Machine-learning estimates, not calculations

HfO2 (space group P21/c), C migration by the interstitial mechanism, monoclinic, charge 0 | estimated DFT-HSE06 | migration barrier 2.13 eV